Machine-learning estimates for known or invented materials:

Calculations on monoclinic Rb₂CuVO₄ [P2₁/m] with ML-PBEsol+U (remark: without LO-TO splitting) yield a top optical phonon of 885 cm⁻¹. Calculations on rhombohedral RbSmS₂ [R3̄m] with ML-r²SCAN+rVV10 (remark: without LO-TO splitting) yield a top optical phonon of 268 cm⁻¹. Calculations on monoclinic Ir₃RhS₄F₄ [P2/m] with ML-r2SCAN (remark: without LO-TO splitting) yield a top optical phonon of 501 cm⁻¹. With ML-r²SCAN+U+rVV10, we obtain for orthorhombic TiMoTeO₆ [P2₁2₁2] (remark: without LO-TO splitting) a top optical phonon of 923 cm⁻¹. With ML-r2SCAN, we obtain for trigonal K₃DyV₂O₈ [P3̄m1] (remark: without LO-TO splitting) a top optical phonon of 968 cm⁻¹. With ML-r2SCAN, we obtain for rhombohedral As₂O₃F₃ [R3̄] (remark: without LO-TO splitting) a top optical phonon of 867 cm⁻¹. With ML-HSEsol, we obtain for orthorhombic SrTi₂SnS₆ [Pmn2₁] (remark: without LO-TO splitting) a top optical phonon of 412 cm⁻¹. With ML-PBE0, we obtain for triclinic Sn₁₁H₂₂C₁₁S₅N₂O₅ [P1̄] (remark: without LO-TO splitting) a top optical phonon of 3572 cm⁻¹. With ML-r²SCAN+rVV10, we obtain for rhombohedral Bi₂SnTe₄ [R3̄m] (remark: without LO-TO splitting) a top optical phonon of 142 cm⁻¹. Calculations on orthorhombic NiW₂O₇ [Fmmm] with ML-r²SCAN+U (remark: without LO-TO splitting) yield a top optical phonon of 972 cm⁻¹. With ML-r2SCAN, we obtain for trigonal BaZnBe₂(InO₃)₂F₂ [P3̄] (remark: without LO-TO splitting) a top optical phonon of 870 cm⁻¹. Calculations on tetragonal Zr₂TiO₆ [P4₂/mnm] with ML-r2SCAN (remark: without LO-TO splitting) yield a top optical phonon of 793 cm⁻¹.